Estimates for ideal, clean interfaces

estimated r²SCAN+rVV10 predicts that MgAg (111) on a BeTe (111)B substrate (remark: this method failed a lab check: work of separation) has a work of separation per unit area of 1.17 J m-2.